Machine-learning estimates, not calculations

According to ML-estimated r2SCAN+rVV10, Fm-3m Ir(111) on Pnma GeSe(100) (remark: this method failed a lab check: work of separation) has a work of separation W$_{sep}$ of 2 J/m2.